Surrogate-model predictions

Co (0001) bonded to Mo₂N (101) (anti-anatase type)
functional: estimated r2SCAN+rVV10
remark: this method has passed no lab check, and failed one on pairs that react
reversible work per unit area to separate the interface into two free surfaces: 3.63 J/m²

orthorhombic Si₂N₂O (100)/monoclinic As₂Te₃ (100) interface
functional: estimated r2SCAN+rVV10
work per unit area to separate the interface into two free surfaces: 0.95 J/m²

P63/mmc Mg(0001) on C2/c CaAl4O7(110)
functional: estimated r2SCAN+rVV10
remark: this method failed a lab check: work of separation
work per unit area to separate the interface into two free surfaces: 1.37 J/m²

cubic LaMg₂ (111)/trigonal Ta₂C (011̄1) interface
functional: estimated r2SCAN+rVV10
work per unit area to separate the interface into two free surfaces: 2.63 J/m²

Cmcm Hf3AlN(001) on Cmcm ZrGe2(021)
functional: estimated r2SCAN+rVV10
work per unit area to separate the interface into two free surfaces: 2.83 J/m²

hexagonal AuSn (101̄0)/GaSe (0001) [P6₃/mmc] interface
functional: estimated r2SCAN+rVV10
remark: this method failed a lab check: work of separation
work per unit area to separate the interface into two free surfaces: 0.28 J/m²

H-phase Ti₂AlN (0001)/tetragonal MnIr (112) interface
functional: estimated r2SCAN+rVV10
work per unit area to separate the interface into two free surfaces: 4.87 J/m²

tetragonal Mo₂N (001)/trigonal SrMg₂As₂ (101̄1) interface
functional: estimated r2SCAN+rVV10
remark: this method failed a lab check: work of separation
work per unit area to separate the interface into two free surfaces: 1.34 J/m²